Rough figures, taken from calculations and perturbed at random

[approximate HSE06] Hf0.5Zr0.5O2 in hafnia's polar orthorhombic form, with Hf and Zr in alternate (001) planes, first-neighbour pair formed by the Si_Hf substitutional defect and a single Ta atom replacing Hf: binding energy (positive if they attract) (Si_Hf(0) + Ta_Hf(+1) → Si_Hf–Ta_Hf(+1)) = -0.01 eV
[approximate HSE06] α-quartz SiO2, N-on-O substitution and Hf occupying one Si site side by side (remark: the host may rearrange around Hf_Si–N_O(+4); Hf_Si–N_O(+4) may not be converged): energy lowering upon pairing, Hf_Si(0) + N_O(+1) + 3 h⁺ → Hf_Si–N_O(+4) = 2.21 eV
[approximate HSE06] β-Ga2O3, S_O substitution beside Fe replacing a Ga atom (remark: Fe_Ga–S_O(+5) may not be converged; Fe_Ga–S_O(+4) may not be converged; the host may rearrange around Fe_Ga–S_O(+5)): E(+5/+4) − E_VBM = 0.67 eV
[approximate r2SCAN] MgO [Fm-3m], Cr migration by the interstitial mechanism, rock-salt, charge +3, unpaired electrons: 3 (remark: 1 of the search's elastic bands or relaxations gave no result, which could hide a lower path; In r2SCAN a form with the displaced host atom further from the guest, or the host further rearranged, lies up to 0.8 eV below the lowest compact form): hopping barrier for long-range diffusion (in all three dimensions) = 1.45 eV
[approximate HSE06] zinc-blende GaAs, B_Ga-V_As complex (remark: B_Ga–v_As can rearrange into a lower defect): ε(+3/+1) referenced to the valence band edge = -0.1 eV
[approximate HSE06] diamond, nearest-neighbour configuration of substitutional B on the C site and the C_i defect: neutral binding energy = 3.28 eV
[approximate HSE06] rutile GeO2, Sb occupying one Ge site and a vacancy on the Ge sublattice side by side (remark: the host may rearrange around Sb_Ge–v_Ge(0)): CBM-referenced depth of ε(0/-2) = 2.23 eV
[approximate HSE06] polar orthorhombic HfO2, Sc substituting for Hf beside La replacing a Hf atom: binding energy (positive if they attract) (Fermi level at the conduction band's bottom) = -0.13 eV
[approximate HSE06] diamond-cubic Ge, vacant Ge site as a nearest neighbour of the Ge monovacancy (remark: v_Ge–v_Ge(0) may not be converged): 0/-2 ionization level above the VBM = 0.05 eV
[approximate HSE06] 4H-SiC [P63mc], complex of F substituting for C and a N interstitial (remark: F_C–N_i(+2) can rearrange into a lower defect; F_C–N_i can rearrange into a lower defect): thermodynamic charge transition level (+2/+1) from the valence band = 0.07 eV
[approximate HSE06] zinc-blende InP, complex of a C_P substitution and P in place of one In atom: binding energy (attraction positive) for C_P(-1) + P_In(+1) → C_P–P_In(0) = 0.59 eV
[approximate HSE06] bulk hexagonal BN, Si on the B sublattice and the H interstitial on neighbouring sites: binding energy of the neutral pair = 4.31 eV
[approximate HSE06] monoclinic ZrO2, F on O's site next to Nb on Zr's site: binding energy of the complex formed via F_O(+1) + Nb_Zr(+1) → F_O–Nb_Zr(+2) = -0.03 eV
[approximate r2SCAN] hcp Ru, Ru-site Ti with an adjacent Ru vacancy: activation energy for migration (in all three dimensions) = 2.17 eV
[approximate r2SCAN] TiN [Fm-3m], Ag_Ti + V_Ti complex, rock-salt: migration barrier (in all three dimensions) = 2.96 eV
[approximate HSE06] Si3N4 [P63/m], N-site As with an adjacent N vacancy in the +1 charge state, β-phase: diffusion barrier (along [0 0 1]) = 4.86 eV